Values estimated by a neural network for possibly hypothetical materials (not first-principles results):

With ML-BEEF-vdW, on RPBE's structures, we obtain for V₂Rh₅Ge(201) (space group Pm3̄, No. 200) a BEEF-vdW sulfur adsorption energy E_ads of -2.31 eV.